Task: estimate the ML-r2SCAN meta-GGA result for amorphous Co–Hf–B (62 at.% Co, 13 at.% Hf and 25 at.% B) (remark: a learned potential made the glass).
Answer: mean bond length 2.461 Å

Q: What does ML-r2SCAN with HSE06 band edges give for InAlP2 (001) covered by Pt3Pb (remark: this method failed a lab check)?
A: The hole barrier is 1.02 eV.